Bi2TiMnO6 (P1, No. 1) by ML-DFT-r2SCAN => mean longitudinal polar phonon 54 meV
Er2SiO4Se (Pbcm) by ML-DFT-r2SCAN => mean longitudinal polar phonon 43 meV